ML estimates for possibly hypothetical materials (not calculations).

Formula & Space group & System & Method & Remark & Result \\
\hline
orthorhombic zirconium disilicide (010)/cubic barium magnesium tungstate (111) stack & - & - & ML-r2SCAN+rVV10 with HSE06 band edges & this method failed a lab check & electron barrier 0.37 eV \\
Al0.9375Ga0.0625As0.125Sb0.875/InAsP (50% P) heterojunction, coherently strained to (110)-oriented GaSb & - & - & ML-HSE06 with spin–orbit coupling & this method failed a lab check & hole barrier from the first layer into the second 0.30 eV \\
BaSn2O3 & Pnma, no. 62 & (010) surface & ML-r2SCAN+rVV10 & - & ionization energy 4.49 eV \\
P-421m BaSe3(001) on R-3c Al2O3(11-23), fit 2 & - & - & ML-r2SCAN+rVV10 with HSE06 band edges & - & valence offset (film less substrate) 1.80 eV \\
Al2SnF7 & C2/c, no. 15 & - & ML-DFT (r2SCAN) & - & hole mass 4.2 m_e \\
orthorhombic zirconium disilicide (010)/tetragonal BaHfN2(001) stack & - & - & ML-r2SCAN+rVV10 with HSE06 band edges & this method failed a lab check & electron barrier 0.88 eV \\
In0.375Ga0.625As0.6875Sb0.3125/In0.25Al0.75P0.5Sb0.5 heterojunction, coherently strained to (110)-oriented InP & - & - & ML-HSE06 with spin–orbit coupling & this method failed a lab check & electron barrier from the first layer into the second 0.58 eV \\
MnCdTeSe & R3m & - & ML-hybrid DFT (HSE06) & - & electronic permittivity 6.21 \\
a-Si0.64Ca0.36O0.925N0.477 & - & - & ML-r2SCAN+rVV10 & a learned potential made the glass & formation energy -2.48 eV/atom \\
ScOBr & Pmmn & O vacancy & ML-DD-RSH-CAM & further charges may be stable & transition level above valence band (+1/0) 4.20 eV \\
Ca6MnO8 & Fm-3m & neutral O vacancy, O-rich & ML-DFT (r2SCAN) & - & formation energy 4.72 eV \\
Sc5Be2In7 & P-1, no. 2 & - & ML-PBEsol with spin–orbit coupling & - & phonon-limited resistivity at 300 K 37.8 μΩ cm \\